Calculated results with some random noise added

monoclinic HfO2 in P21/c, N on O's site next to Y on Hf's site by approximate HSE06 -> transition level above valence band (+4/+3) 0.33 eV
α-Al2O3, Sn on the Al site paired with a Al vacancy with charge -2 by approximate r2SCAN (remark: 1 of the search's elastic bands or relaxations gave no result, which could hide a lower path) -> migration enthalpy (within the (0 0 1) plane) 2.47 eV